# Machine-learning estimates for real and hypothetical materials (not calculations)

We ran ML-r2SCAN with HSE06 band edges on a Ni₃Sn₄/CdS(101̄0) Schottky junction (remark: this method failed a lab check) and found that its Schottky barrier to the conduction band is 0.33 eV.
When monoclinic Ba₃Mo₄P₄(110) (C2/m, no. 12) is calculated with ML-r2SCAN+rVV10, the vacuum work function is 2.08 eV.
When the (221) surface of HfSi3 (Pm-3m) is calculated with ML-r²SCAN, the vacuum work function is 4.29 eV.
When a barium vacancy in tetragonal Ba₃Ti₂O₇ (I4/mmm, no. 139) (in the growth that favours it most) is calculated with ML-r2SCAN with HSE06 band edges (remark: further charges may be stable), the formation energy (EF = Eg/2) is 1.73 eV.
We ran ML-r2SCAN+rVV10 with HSE06 band edges on BeO(112̄0) covered by hexagonal Si₃N₄(101̄0) and found that its barrier height for holes going from Si₃N₄ to BeO is 2.55 eV.
We ran ML-r2SCAN with hybrid band edges on an a-Al₀.₇B₀.₃O₀.₉₁N₀.₃₉/4H-SiC gate stack (remark: a learned potential made the glass; this method failed a lab check) and found that its electron injection barrier is 1.29 eV.
We ran ML-HSE06 on a learned potential's paths on migration of the calcium vacancy in orthorhombic Ba₂CaWN₄ (Fddd, no. 70) (ion charge: 2, path: the easiest) and found that its diffusion barrier is 2.63 eV.
We ran ML-HSE06 with spin-orbit coupling where it matters, averaged at 300 K, over all directions on tetragonal RaHfN₂ (P4/nmm, no. 129) (carriers: holes) and found that its avg. mh* at the HSE06 level is 0.79 m_e.
When orthorhombic Ag₂Cr₃NbS₈ (Pmna, no. 53) is calculated with ML-HSE06, the predicted band gap is 0.53 eV.
When tetragonal Nb₂AuIn (P4₂/mbc, no. 135) is calculated with ML-r²SCAN, the intrinsic resistivity at 300 K is 21.7 μΩ·cm.
When Y2NpTlBi2Te2Cl20 (P2/m) is calculated with ML-r2SCAN+rVV10, the predicted band gap is 1.39 eV.
We ran ML-r²SCAN on TiPd3Pt3Rh21 (P21/m) and found that its plasma frequency ωp is 4.73 eV.
We ran ML-PBEsol on Ta7Cu7B4 (P42/mcm) and found that its intrinsic resistivity at 300 K is 43.6 μΩ·cm.
We ran ML-r2SCAN+U on tetragonal HfNi₂O₄ (I4₁/a, no. 88) and found that its mean linear CTE at 300 K is 6.2 10⁻⁶/K.
We ran ML-r²SCAN on Co2Si on GaP(110) and found that its γ_int is 1.41 J/m^2.
When cubic cesium iodide (Pm3̄m, no. 221) is calculated with ML-r2SCAN+rVV10, the mh* is 1.25 m_e.
We ran ML-r²SCAN on orthorhombic La₂V₇Pd₇C₁₅ (C222₁, no. 20) and found that its enthalpy of formation is -0.25 eV per atom.
When amorphous Hf88Lu12 oxynitride with 31% N is calculated with ML-r²SCAN (remark: a learned potential made the glass), the static dielectric constant ε0 is 22.4.
When trigonal lanthanum oxyselenide(101̄0) (P3̄m1, no. 164) (from the bulk band edges) is calculated with ML-r²SCAN, the ionization potential is 5.51 eV.
We ran ML-r2SCAN+D3 on amorphous Si23Se65S12 (remark: a learned potential made the glass) and found that its formation energy per atom is -0.29 eV per atom.
We ran ML-r²SCAN on the (201) surface of LiMg2Al2PTe4 (Cc) and found that its ionization potential is 5.53 eV.
We ran ML-HSE06 on tetragonal Zn₂Cu₁₄AgAu₂₃ (I4/mmm, no. 139) and found that its predicted band gap is 0.00 eV.
When tetragonal YCoGa₃Ge (I4mm, no. 107) is calculated with ML-r²SCAN, the shear elastic modulus is 55 GPa.
When a LaPt₅/N-terminated diamond(001) Schottky junction is calculated with ML-r²SCAN, the γ_int is 3.56 J/m^2.